Hint: Sr0.86La0.14FeO2.994 has an ML-estimated linear thermal expansion coefficient of 13 10⁻⁶ K⁻¹.
Ti3Ba3Ge2N2O10 is characterized by a room-temperature ML-estimated coefficient of linear thermal expansion of 9.0 10⁻⁶ K⁻¹.